Surrogate-model predictions for possibly hypothetical materials (not simulated directly):

TaPd3 on a silicon(001) substrate, with Ag segregation by ML-DFT-r2SCAN => interface energy 0.34 J/m²